Values estimated by a neural network for real and hypothetical materials

Calculations on the (1 1 2) face of monoclinic Sc2Rh3Ge5 (C2/c) with ML-DFT-PBEsol yield a surface formation energy of 1.24 J/m^2. With ML-DFT-PBEsol, we obtain for the (01-11) surface of NiRh4Pt7 (P-3m1) a surface formation energy of 2.10 J/m^2.